Approximate values: calculated results with some random noise added.

Modelling the junction between Si$_{0.0625}$Ge$_{0.84375}$Sn$_{0.09375}$ and Zn$_{0.5625}$Cd$_{0.4375}$S$_{0.6875}$Se$_{0.3125}$ on a (110) Ge substrate with approximate HSE06 with spin–orbit coupling, one finds that the valence band offset E$_{v}$(Si$_{0.0625}$Ge$_{0.84375}$Sn$_{0.09375}$) − E$_{v}$(Zn$_{0.5625}$Cd$_{0.4375}$S$_{0.6875}$Se$_{0.3125}$) is about 1.9 eV.
Turning to YScO3/CaTi0.75Ge0.25O3 on SrTiO3(001), the approximate dielectric-dependent hybrid with spin–orbit coupling valence band offset E$_{v}$(YScO$_{3}$) − E$_{v}$(CaTi$_{0.75}$Ge$_{0.25}$O$_{3}$) amounts to 0.1 eV.
We report the approximate dielectric-dependent hybrid with spin–orbit coupling valence band offset E$_{v}$(PbSn$_{0.5}$Ti$_{0.5}$O$_{3}$) − E$_{v}$(KTaO$_{3}$) for the junction between PbSn$_{x}$Ti$_{1-x}$O$_{3}$ (x = 0.5) and KTaO$_{3}$ on a (001) SrTiO$_{3}$ substrate as 0.8 eV.
Approximate HSE06 with spin–orbit coupling predicts the valence band offset E$_{v}$(Hg$_{0.25}$Mg$_{0.75}$Te) − E$_{v}$(InSb) for the junction between Hg$_{x}$Mg$_{1-x}$Te (x = 0.25) and InSb on a (110) Hg$_{0.25}$Mg$_{0.75}$Te substrate to be -1.29 eV.
Approximate HSE06 with spin–orbit coupling predicts the valence band offset E$_{v}$(In$_{0.0625}$Ga$_{0.9375}$Sb) − E$_{v}$(In$_{0.375}$Al$_{0.625}$As$_{0.4375}$Sb$_{0.5625}$) for the junction between In$_{x}$Ga$_{1-x}$Sb (x = 0.0625) and In$_{0.375}$Al$_{0.625}$As$_{0.4375}$Sb$_{0.5625}$ on a (001) GaSb substrate to be about 0.39 eV.
In approximate HSE06 with spin–orbit coupling, the valence band offset E$_{v}$(InAs$_{0.5}$P$_{0.3125}$Sb$_{0.1875}$) − E$_{v}$(InAs) associated with InAs0.5P0.3125Sb0.1875/InAs on InAs(001) is about 0.26 eV.
For a system consisting of the junction between Al$_{x}$Ga$_{1-x}$P (x = 0.8125) and Al$_{0.8125}$Ga$_{0.1875}$As$_{0.375}$P$_{0.625}$ on a (110) GaP substrate, the approximate HSE06 with spin–orbit coupling valence band offset E$_{v}$(Al$_{0.8125}$Ga$_{0.1875}$P) − E$_{v}$(Al$_{0.8125}$Ga$_{0.1875}$As$_{0.375}$P$_{0.625}$) is -0.4 eV.
The approximate HSE06 with spin–orbit coupling prediction for the valence band offset E$_{v}$(InP) − E$_{v}$(In$_{0.9375}$Ga$_{0.0625}$As$_{0.25}$P$_{0.75}$) of InP/In0.9375Ga0.0625As0.25P0.75 on InP(001) is -0.21 eV.
Approximate HSE06 with spin–orbit coupling valence band offset E$_{v}$(Zn$_{0.75}$Mg$_{0.25}$Se) − E$_{v}$(ZnS$_{0.375}$Se$_{0.375}$Te$_{0.25}$) for Zn0.75Mg0.25Se/ZnS0.375Se0.375Te0.25 on GaAs(001): -0.4 eV.
With exchange and correlation described by approximate HSE06 with spin–orbit coupling, the valence band offset E$_{v}$(In$_{0.3125}$Al$_{0.6875}$P) − E$_{v}$(GaAs) for In0.3125Al0.6875P/GaAs on In0.5625Ga0.4375P(001) is -0.87 eV.
The approximate HSE06 with spin–orbit coupling value of the valence band offset E$_{v}$(In$_{0.1875}$Ga$_{0.8125}$As$_{0.5625}$P$_{0.4375}$) − E$_{v}$(In$_{0.4375}$Al$_{0.5625}$As$_{0.375}$P$_{0.625}$) for the junction between In$_{0.1875}$Ga$_{0.8125}$As$_{0.5625}$P$_{0.4375}$ and In$_{0.4375}$Al$_{0.5625}$As$_{0.375}$P$_{0.625}$ on a (001) GaAs substrate is about 0.34 eV.
At the approximate HSE06 with spin–orbit coupling level, the valence band offset E$_{v}$(In$_{0.5625}$Al$_{0.4375}$P) − E$_{v}$(AlAs) for the junction between In$_{x}$Al$_{1-x}$P (x = 0.5625) and AlAs on a (001) In$_{0.5625}$Al$_{0.4375}$P substrate is -0.11 eV.
Note on the junction between In$_{0.0625}$Al$_{0.9375}$As$_{0.8125}$P$_{0.1875}$ and In$_{0.5}$Al$_{0.1875}$Ga$_{0.3125}$P on a (001) AlAs substrate: valence band offset E$_{v}$(In$_{0.0625}$Al$_{0.9375}$As$_{0.8125}$P$_{0.1875}$) − E$_{v}$(In$_{0.5}$Al$_{0.1875}$Ga$_{0.3125}$P) with approximate HSE06 with spin–orbit coupling is about -0.03 eV.
Question: For the junction between Al$_{x}$Ga$_{1-x}$As (x = 0.8125) and Ge on a (110) GaAs substrate, what is the valence band offset E$_{v}$(Al$_{0.8125}$Ga$_{0.1875}$As) − E$_{v}$(Ge) in approximate HSE06 with spin–orbit coupling? Answer: about -1.19 eV.
For the junction between In$_{0.25}$Ga$_{0.75}$As$_{0.375}$P$_{0.625}$ and Al$_{x}$Ga$_{1-x}$As (x = 0.125) on a (001) GaAs substrate, the valence band offset E$_{v}$(In$_{0.25}$Ga$_{0.75}$As$_{0.375}$P$_{0.625}$) − E$_{v}$(Al$_{0.125}$Ga$_{0.875}$As) expected from approximate HSE06 with spin–orbit coupling is -0.21 eV.
The entry for the junction between In$_{0.9375}$Al$_{0.0625}$As$_{0.125}$P$_{0.875}$ and In$_{0.625}$Al$_{0.375}$As$_{0.875}$P$_{0.125}$ on a (001) InP substrate records the approximate HSE06 with spin–orbit coupling valence band offset E$_{v}$(In$_{0.9375}$Al$_{0.0625}$As$_{0.125}$P$_{0.875}$) − E$_{v}$(In$_{0.625}$Al$_{0.375}$As$_{0.875}$P$_{0.125}$) as about -0.01 eV.
For reference, the approximate HSE06 with spin–orbit coupling valence band offset E$_{v}$(Zn$_{0.625}$Cd$_{0.375}$Te) − E$_{v}$(Hg$_{0.125}$Mg$_{0.875}$Se$_{0.4375}$Te$_{0.5625}$) for the junction between Zn$_{x}$Cd$_{1-x}$Te (x = 0.625) and Hg$_{0.125}$Mg$_{0.875}$Se$_{0.4375}$Te$_{0.5625}$ on a (001) GaSb substrate is 0.56 eV.
For a system consisting of the junction between Al$_{x}$Ga$_{1-x}$Sb (x = 0.4375) and AlAs$_{1-x}$Sb$_{x}$ (x = 0.9375) on a (001) GaSb substrate, the approximate HSE06 with spin–orbit coupling valence band offset E$_{v}$(Al$_{0.4375}$Ga$_{0.5625}$Sb) − E$_{v}$(AlAs$_{0.0625}$Sb$_{0.9375}$) is 0.24 eV.
